Machine-learning estimates, not calculations

formula, functional, remark, W_sep [J/m2]
Fdd2 Sr3P4(100) on F-43m BAs(110), ML-estimated r2SCAN+rVV10, -, 1.11
Fm-3m ZrB12(111) on Im-3m W(110), ML-estimated r2SCAN+rVV10, -, 6.42
P63/mmc BaAgSb(10-10) on P-3m1 Ac2O3(01-11), ML-estimated r2SCAN+rVV10, -, 0.38
LaB6(111) (Pm-3m)/ScPt3(111) (Pm-3m) junction, ML-estimated r2SCAN+rVV10, -, 4.15
P63/mcm Zr5Al3C(10-10) on Fd-3m Si(100), ML-estimated r2SCAN+rVV10, this method failed a lab check: work of separation, 2.79
F-43m BP(110) on R-3m Ba2PCl(10-14), ML-estimated r2SCAN+rVV10, -, 0.93
Ni(100) (Fm-3m)/Pd20Te7(11-20) (R-3) junction, ML-estimated r2SCAN+rVV10, -, 3.25
HfH2(101) (I4/mmm)/Pd2B(010) (Pnnm) junction, ML-estimated r2SCAN+rVV10, -, 2.23
Sb2TeSe2(0001) (R3m)/BaZnO2(0001) (P3_121) junction, ML-estimated r2SCAN+rVV10, -, 0.26
PtGe2(101) (Pnnm)/PrHg(110) (Pm-3m) junction, ML-estimated r2SCAN+rVV10, -, 2.28
BiTi8O7(010) (Cmmm)/Ac(100) (Fm-3m) junction, ML-estimated r2SCAN+rVV10, -, 1.9
Pnma PdSi(101) on I-42d CuInSe2(101), ML-estimated r2SCAN+rVV10, this method failed a lab check: work of separation, 1.04
HgIn(10-14) (R-3m)/Cu2SnTe3(010) (Imm2) junction, ML-estimated r2SCAN+rVV10, -, 0.75
MgPd(100) (Pm-3m)/Nb4N5(100) (I4/m) junction, ML-estimated r2SCAN+rVV10, -, 2.29
Pt(100) (Fm-3m)/Pd3Sn(100) (Pm-3m) junction, ML-estimated r2SCAN+rVV10, -, 4.46
LaRh(111) (Cmcm)/YPd3(100) (Pm-3m) junction, ML-estimated r2SCAN+rVV10, -, 2.96
P4/nmm PaAs2(001) on I4/m Zr5Te4(110), ML-estimated r2SCAN+rVV10, -, 1.09
BN(0001) (P6_3/mmc)/YOF(01-12) (R-3m) junction, ML-estimated r2SCAN+rVV10, -, 0.32
CaTe(100) (Fm-3m)/GeAsSe(001) (Pnna) junction, ML-estimated r2SCAN+rVV10, -, 0.28
P63/mmc Mg(0001) on Pnma LaInO3(100), ML-estimated r2SCAN+rVV10, this method failed a lab check: work of separation, 1.67
Al(111) (Fm-3m)/HfO2(010) (Pbca) junction, ML-estimated r2SCAN+rVV10, this method failed a lab check: work of separation, 1.44
Pbam Ru5Si3(110) on P-4m2 InGaSb2(100) [zincblende (110)], ML-estimated r2SCAN+rVV10, this method failed a lab check: work of separation, 2.57
I41/a SrWO4(112) on Pnma MoO3(100), ML-estimated r2SCAN+rVV10, -, 0.4
Al3Sc(111) coating on KMgF3(110), ML-estimated r2SCAN+rVV10, this method failed a lab check: a work of adhesion's change between two substrates, 0.54